Task: estimate the ML-r²SCAN result for Cu3Mo on amorphous ZrO2 (remark: a learned potential made the glass; this method failed a lab check).
Answer: effective work function 4.04 eV

Q: What does ML-r2SCAN+rVV10 with HSE06 band edges give for La(001) on LaScO3(100) (orthorhombic perovskite structure)?
A: The n-type SBH is 1.26 eV.